Surrogate-model predictions

Fm-3m Ir(100) on I4/mmm Sr4As2O(101) by ML-r2SCAN+rVV10 (remark: this method failed a lab check: work of separation) -> work of separation 2.46 J/m²
Pnma BaCO3(001) on Pmn21 Cu2HgSiSe4(110) by ML-r2SCAN+rVV10 -> work of separation 0.36 J/m²
Ta2Ni(110) deposited on TiAl(101) by ML-r2SCAN+rVV10 -> work of separation 4.8 J/m²
NbIr3(110) deposited on LuPd(100) by ML-r2SCAN+rVV10 -> work of separation 4.92 J/m²
Mo3Si(110) deposited on RbErO2(10-14) by ML-r2SCAN+rVV10 (remark: this method failed a lab check: work of separation) -> work of separation 1.63 J/m²
YB12(100) deposited on Sr3SnO(110) by ML-r2SCAN+rVV10 -> work of separation 1.29 J/m²
P63mc CdSe(11-20) on P43212 ZnP2(001) by ML-r2SCAN+rVV10 -> work of separation 0.98 J/m²
Th3N4(01-15) deposited on Gd3BiO3(20-1) by ML-r2SCAN+rVV10 -> work of separation 1.89 J/m²
P21/c MoO2(010) on Fd-3m CoAl2O4(111) by ML-r2SCAN+rVV10 (remark: this method failed a lab check: work of separation) -> work of separation 2.08 J/m²
Mg(0001) deposited on PbI2(0001) [4H polytype] by ML-r2SCAN+rVV10 (remark: this method failed a lab check: work of separation) -> work of separation 0.15 J/m²
In(101) bonded to Si3N4(10−10) (β-silicon nitride type) by ML-r2SCAN+rVV10 (remark: this method failed its lab check) -> work of separation 1.01 J/m²
InGaO3(10-12) deposited on MgGeAs2(110) by ML-r2SCAN+rVV10 -> work of separation 1.37 J/m²
Ce(111) on MoN-ended MoN(11−20) (δ-MoN structure) by ML-r2SCAN+rVV10 (remark: this method has passed no lab check, and failed one on pairs that react) -> work of separation 3.52 J/m²
Nb3Se4(10-10) deposited on La2O2S(0001) by ML-r2SCAN+rVV10 (remark: this method failed a lab check: work of separation) -> work of separation 1.06 J/m²
Cr(111) deposited on GdVO4(100) by ML-r2SCAN+rVV10 (remark: this method failed a lab check: work of separation) -> work of separation 2.39 J/m²
Ag2F(10-10) deposited on NiSi(001) by ML-r2SCAN+rVV10 -> work of separation 2.08 J/m²
Pm-3m YbHg(110) on Fm-3m ZrC(100) by ML-r2SCAN+rVV10 -> work of separation 1.72 J/m²
Rb2PtCl6(100) deposited on GdTaO4(11-1) by ML-r2SCAN+rVV10 -> work of separation 0.3 J/m²
Fm-3m SnTe(100) on Fm-3m PbSe(100) by ML-r2SCAN+rVV10 -> work of separation 0.68 J/m²
TiAl(001) deposited on Cu2ZnSiTe4(001) by ML-r2SCAN+rVV10 (remark: this method failed a lab check: work of separation) -> work of separation 2.94 J/m²
CuAlTe2(001) deposited on hexagonal BN(0001) by ML-r2SCAN+rVV10 -> work of separation 0.22 J/m²
P63/mcm Nb5N6(10-12) on P21212 Pd7Se4(010) by ML-r2SCAN+rVV10 -> work of separation 2.2 J/m²
YB4(001) deposited on Zn(0001) by ML-r2SCAN+rVV10 -> work of separation 2.17 J/m²
NbIr(101) deposited on PtGe(011) by ML-r2SCAN+rVV10 -> work of separation 2.94 J/m²